Sn₂Ho₂O₇ pyrochlore was studied in ML-DFT-r2SCAN, where its κ_L (avg., isotopically pure, 300 K, r2SCAN-BTE) equals 3.3 W/mK.
Within ML-DFT-r2SCAN, AlZn₃Sr₂ in Cm, no. 8 is found to have a Drude plasma energy ħΩ_p of 3.57 eV.
The (302̄) surface plane of NbPaO₅ in P2₁/c, no. 14 was studied in ML-DFT-r2SCAN, where its surface energy equals 0.94 J/m².
Within ML-r2SCAN+rVV10, Cd₂Ca₆O in C2/m, no. 12 is found to have a bulk modulus of 32.6 GPa.